| Compound | Space group | Method | Permittivity at 633 nm (ε2) |
|---|---|---|---|
| Ce10Mn12Zn6Fe6Si6C3 | I4/mmm | ML-r2SCAN meta-GGA | 19.8 |
| Sc6Ge2TeO3 | C2/m | ML-r²SCAN+rVV10 | 12.7 |